Task: estimate the ML-r2SCAN+U result for CuMn2F9 (space group No. 12).
Answer: degree of transport spin polarisation 100 %

Q: What does ML-r2SCAN give for Hf2TiNiTl2Al3 (space group No. 38)?
A: The Pugh's ductility index (B/G) is 1.97.